crystal	space group	functional	shear modulus [GPa]
Hf3TaZn3Co2SnRh2	Imm2	ML-DFT (r2SCAN)	65
Be4Ge5As6Po	F-43m	ML-DFT (r2SCAN)	52
Mg2Sc2Ta2Cu7	P6/mmm	ML-DFT (r2SCAN)	53
IrFe2Sn6	P-3m1	ML-DFT (r2SCAN)	35.3
copper pyrovanadate (Cu2V2O7)	Fdd2	ML-r²SCAN+U	30.1
Ga2AlSb3	P3m1	ML-DFT (r2SCAN)	34.0
Mg3WGa4	I4/mmm	ML-DFT (r2SCAN)	44.9
TiSeBr	P21/m	ML-DFT (r2SCAN)	15.1